Estimated by a model fitted to DFT

When NiTiO$_{3}$ (0001) on top of MgI$_{2}$ (0001) is calculated with ML-r2SCAN+rVV10, the ideal work of separation is 0.37 J m⁻².
When LaMg (100) on top of hexagonal Co (0001) is calculated with ML-r2SCAN+rVV10, the ideal work of separation is 3.1 J m⁻².
We ran ML-r2SCAN+rVV10 on MgTe (10-10) on top of SnTe (111) and found that its ideal work of separation is 0.53 J m⁻².
When Fm-3m DyH2(111) on R3m Sb2TeSe2(0001) is calculated with ML-r2SCAN+rVV10 (remark: this method failed a lab check: work of separation), the ideal work of separation is 0.78 J m⁻².
When Fm-3m Th(100) on Pnma SrRuO3(010) is calculated with ML-r2SCAN+rVV10, the ideal work of separation is 5.58 J m⁻².
We ran ML-r2SCAN+rVV10 on MgTiO$_{3}$ (0001) on top of Ba$_{2}$TiSi$_{2}$O$_{8}$ (100) and found that its ideal work of separation is 1.15 J m⁻².
When Mo$_{2}$C (010) on top of LaZn (111) is calculated with ML-r2SCAN+rVV10, the ideal work of separation is 3.42 J m⁻².
We ran ML-r2SCAN+rVV10 on V (110) on top of Fe$_{3}$Al$_{2}$Si$_{4}$ (010) and found that its ideal work of separation is 3.82 J m⁻².
We ran ML-r2SCAN+rVV10 on Ta$_{3}$N$_{5}$ (001) on top of tetragonal HfO$_{2}$ (001) and found that its ideal work of separation is 1.61 J m⁻².
When Fm-3m Rb2S(110) on Fm-3m AgCl(100) is calculated with ML-r2SCAN+rVV10, the ideal work of separation is 0.77 J m⁻².
We ran ML-r2SCAN+rVV10 on BaS$_{3}$ (101) on top of PrNbO$_{4}$ (22-1) and found that its ideal work of separation is 0.91 J m⁻².
When R3m InSe(0001) on Pm-3m TlBr(110) is calculated with ML-r2SCAN+rVV10, the ideal work of separation is 0.26 J m⁻².